Rough figures, taken from calculations and perturbed at random.

Result for a pair made of Mg substituting for Al and Hf substituting for Al in rhombohedral lanthanum aluminum oxide (R3̄c, No. 167), approximate hybrid DFT (HSE06) level, charge-state transition level (+2/+1) under the CBM: about 5.41 eV.
For a pair made of Sc substituting for Hf and N substituting for O in ferroelectric orthorhombic hafnium dioxide, the charge-state transition level (+1/0) under the CBM at the approximate hybrid DFT (HSE06) level of theory is about 3.84 eV.
Within the approximate hybrid DFT (HSE06) approximation, the charge-state transition level (0/−1) under the CBM for Sr on La's site in rhombohedral LaAlO3 (R-3c) takes the value 4.9 eV.
With the approximate hybrid DFT (HSE06) functional, the charge-state transition level (+1/0) under the CBM for Al on Si's site next to interstitial Fe in diamond cubic Si (Fd-3m) works out to about 0.38 eV.
The table lists the approximate hybrid DFT (HSE06) charge-state transition level (+5/+3) under the CBM for N on O's site next to a vacancy of Mg in MgO (Fm-3m) (remark: N_O–v_Mg(+5) may not be converged; N_O–v_Mg(+3) can rearrange into a lower defect; N_O–v_Mg can rearrange into a lower defect) as 6.2 eV.
According to approximate hybrid DFT (HSE06), the charge-state transition level (+1/0) under the CBM for Y vacancy in cubic Y2O3 (Ia-3) (remark: the host may rearrange around v_Y(+1)) equals 4.74 eV.
The charge-state transition level (+1/−1) under the CBM obtained with approximate hybrid DFT (HSE06) for a pair made of the H interstitial and Ge substituting for Si in 4H-carborundum is 1.55 eV.
Entry for a pair made of N substituting for O and F substituting for O in baddeleyite-type hafnium dioxide: approximate hybrid DFT (HSE06) charge-state transition level (+3/0) under the CBM = about 3.59 eV.
What does approximate hybrid DFT (HSE06) give for the charge-state transition level (+2/+1) under the CBM of a pair made of interstitial O and the H interstitial in monoclinic zirconium oxide (P2₁/c, No. 14)? 4.52 eV.
